Estimates from a network trained on simulations for materials that may not exist (not calculations).

formula & space group & case & functional & remark & (0/-1) charge transition level above the VBM [eV] \\
\hline
AlCuSSe & I212121, No. 24 & substitutional N on the S site & ML-r²SCAN with HSE06 band edges & further charges may be stable & 0.66 \\